Machine-learning estimates, not calculations

With ML-HSE06, we obtain for interstitial Hf [+2] in 3C-SiC a migration barrier of 1.98 eV.
Calculations on B on Hf's site next to Ti on Hf's site in monoclinic HfO2 with surrogate HSE06 yield a pair binding energy at total charge -3 of 0.06 eV.
With estimated HSE06, we obtain for Fe on the Al sublattice and the Hf_Al substitutional defect on neighbouring sites in α-Al2O3 [R-3c] (remark: shallow levels aren't counted) a 0/-1 thermodynamic level (from VBM) of 6.62 eV.
Calculations on a Li-for-Al substitution next to a vanadium interstitial in AlN with ML-estimated HSE06 hybrid DFT (remark: shallow levels aren't counted) yield a (2-/-) double acceptor level above the valence band of 5.54 eV.